Surrogate-model predictions

Calculations on a monoclinic MoO<sub>2</sub> (100)/TiSi<sub>2</sub> (010) (Fddd) junction with ML-predicted r2SCAN+rVV10 yield a W<sub>sep</sub> of 1.78 J m-2.
With ML-predicted r2SCAN+rVV10, we obtain for a TiO<sub>2</sub> (110) (P4<sub>2</sub>/mnm)/tetragonal InGaSb<sub>2</sub> (100) [zincblende (110)] junction a W<sub>sep</sub> of 0.65 J m-2.
Calculations on a pyrite-type PdSb<sub>2</sub> (110)/cubic Laves phase LuIr<sub>2</sub> (110) junction with ML-predicted r2SCAN+rVV10 yield a W<sub>sep</sub> of 3.14 J m-2.
With ML-predicted r2SCAN+rVV10, we obtain for a TiSi<sub>2</sub> (010) (Cmcm)/hexagonal NbSi<sub>2</sub> (10-10) junction a W<sub>sep</sub> of 3.34 J m-2.
With ML-predicted r2SCAN+rVV10, we obtain for R-3m SrCN2(01-12) on P63mc PbI2(0001) [4H polytype] a W<sub>sep</sub> of 0.26 J m-2.
With ML-predicted r2SCAN+rVV10, we obtain for Sn(100) on Y2SiO5(001) (X2 oxyorthosilicate structure) (remark: this method failed a lab check: a work of adhesion's change between two substrates) a W<sub>sep</sub> of 0.64 J m-2.
With ML-predicted r2SCAN+rVV10, we obtain for Fm-3m Pd(100) on Im-3m Ra(100) a W<sub>sep</sub> of 2.54 J m-2.
With ML-predicted r2SCAN+rVV10, we obtain for Pm-3m HoHg(110) on I-42d CuInSe2(101) (remark: this method failed a lab check: work of separation) a W<sub>sep</sub> of 1.9 J m-2.
Calculations on a hexagonal Si<sub>3</sub>N<sub>4</sub> (10-10)/loellingite FeAs<sub>2</sub> (010) junction with ML-predicted r2SCAN+rVV10 yield a W<sub>sep</sub> of 1.2 J m-2.
With ML-predicted r2SCAN+rVV10, we obtain for a cubic YSb (100)/hexagonal Ti<sub>2</sub>GaC (0001) junction a W<sub>sep</sub> of 2.55 J m-2.
Calculations on Rh (111)/Y-terminated aluminium diboride-type YB<sub>2</sub> (11−21) with ML-predicted r2SCAN+rVV10 (remark: this method has passed no lab check, and failed one on pairs that react) yield a W<sub>sep</sub> of 3.52 J m-2.
Calculations on a tetragonal RbAlF<sub>4</sub> (100)/orthorhombic Ca<sub>2</sub>Sn (100) junction with ML-predicted r2SCAN+rVV10 yield a W<sub>sep</sub> of 0.69 J m-2.
With ML-predicted r2SCAN+rVV10, we obtain for a tetragonal Ca<sub>2</sub>ZnN<sub>2</sub> (001)/rhombohedral TlBiS<sub>2</sub> (01-12) junction a W<sub>sep</sub> of 0.51 J m-2.
Calculations on Tl (0001)/β-NaFeO2-type LiGaO<sub>2</sub> (010) with ML-predicted r2SCAN+rVV10 (remark: this method failed a lab check: a work of adhesion's change between two substrates) yield a W<sub>sep</sub> of 0.57 J m-2.
Calculations on a cubic NbO (100)/trigonal SiTe<sub>2</sub> (01-11) junction with ML-predicted r2SCAN+rVV10 yield a W<sub>sep</sub> of 2.65 J m-2.
Calculations on a tetragonal Pr<sub>2</sub>O<sub>2</sub>Te (103)/tetragonal CdZnTe<sub>2</sub> (112) [zincblende (110)] junction with ML-predicted r2SCAN+rVV10 yield a W<sub>sep</sub> of 0.57 J m-2.
With ML-predicted r2SCAN+rVV10, we obtain for a tetragonal Nb<sub>5</sub>Te<sub>4</sub> (100)/rhombohedral Ni<sub>3</sub>C (01-12) junction a W<sub>sep</sub> of 1.91 J m-2.
Calculations on Fd-3m ZrW2(111) on P3121 BeF2(10-11) with ML-predicted r2SCAN+rVV10 (remark: this method failed a lab check: work of separation) yield a W<sub>sep</sub> of 1.18 J m-2.
Calculations on Pm-3m BaMoO3(100) on P42/mnm MoO2(100) with ML-predicted r2SCAN+rVV10 yield a W<sub>sep</sub> of 1.81 J m-2.
Calculations on a cubic HfN (100)/tetragonal Ba<sub>4</sub>As<sub>2</sub>O (101) junction with ML-predicted r2SCAN+rVV10 (remark: this method failed a lab check: work of separation) yield a W<sub>sep</sub> of 0.78 J m-2.
With ML-predicted r2SCAN+rVV10, we obtain for a tetragonal Co<sub>2</sub>B (110)/TiAl3-type NbGa<sub>3</sub> (101) junction a W<sub>sep</sub> of 4.16 J m-2.
With ML-predicted r2SCAN+rVV10, we obtain for a cubic BN (100)/tetragonal Ba<sub>2</sub>SnO<sub>4</sub> (001) junction a W<sub>sep</sub> of 0.91 J m-2.
With ML-predicted r2SCAN+rVV10, we obtain for an orthorhombic La<sub>3</sub>TaO<sub>7</sub> (100)/cubic C (100) junction a W<sub>sep</sub> of 1.33 J m-2.
Calculations on a hexagonal Ta<sub>4</sub>AlC<sub>3</sub> (0001)/cubic CoAl (110) junction with ML-predicted r2SCAN+rVV10 yield a W<sub>sep</sub> of 4.79 J m-2.